- PbHf0.25Ti0.75O3/KTa0.75Nb0.25O3 on SrTiO3(001): an ML model of a dielectric-dependent hybrid+SOC (remark: this method failed a lab check) electron barrier from the first layer into the second -0.09 eV
- Ir2P on GaSb(001): ML-r2SCAN meta-GGA interface energy 0.68 J/m²
- TmAg2In (space group Fm-3m): ML-r2SCAN meta-GGA (remark: 4f levels left out) predicted band gap 0.00 eV
- In2Ge2Sb2SO (space group Cmcm): ML-r2SCAN+rVV10 predicted band gap 0.00 eV
- MgWN2 (space group I41/amd), (100) surface: ML-r2SCAN+rVV10 work function 2.83 eV
- Ge(HPO3)2 (space group P-3m1): ML-HSE06 hybrid DFT predicted band gap 6.37 eV
- Ba3Sr4Se2F22 (space group C2/m): ML-rev-vdW-DF2 formation energy -3.32 eV/atom
- Ta3Ti3Re2Au2 (space group I4mm): ML-GGA-PBEsol formation energy -0.35 eV/atom